- a-HfO2/Mg3Ir interface, with 2 interfacial O atoms per nm²: ML-r2SCAN meta-GGA (remark: a learned potential made the glass; this method failed a lab check) eWF 3.50 eV